Surrogate-model predictions

ML-r2SCAN+rVV10 run on Pm-3m LuPd(110) on top of Pm-3n W(110) finished: work per unit area to separate the interface into two free surfaces = 3.86 J/m2
ML-r2SCAN+rVV10 run on P6/mmm AlB2(10-11) on top of I4/mcm Ta2Ni(110) finished: work per unit area to separate the interface into two free surfaces = 4.77 J/m2
ML-r2SCAN+rVV10 run on Fm-3m Co2MnSi(111) on top of Fm-3m CaO(100) (remark: this method failed a lab check: work of separation) finished: work per unit area to separate the interface into two free surfaces = 1.36 J/m2
ML-r2SCAN+rVV10 run on Pm-3m PrB6(111) on top of P42/mnm TaO2(101) finished: work per unit area to separate the interface into two free surfaces = 1.91 J/m2
ML-r2SCAN+rVV10 run on Zn(0001) on HfC(001) (rock salt structure) (remark: this method has passed no lab check, and failed one on pairs that react) finished: reversible work per unit area to separate the interface into two free surfaces = 1.84 J/m2
ML-r2SCAN+rVV10 run on Im-3m Mo(100) on P4/mbm Hf3Si2(111) finished: work per unit area to separate the interface into two free surfaces = 4.68 J/m2
ML-r2SCAN+rVV10 run on R-3m PtTe(0001) on top of Fm-3m SrTe(100) (remark: this method failed a lab check: work of separation) finished: work per unit area to separate the interface into two free surfaces = 0.46 J/m2
ML-r2SCAN+rVV10 run on Fm-3m ScSb(100) on top of Pm-3m KMgF3(100) (remark: this method failed a lab check: work of separation) finished: work per unit area to separate the interface into two free surfaces = 0.47 J/m2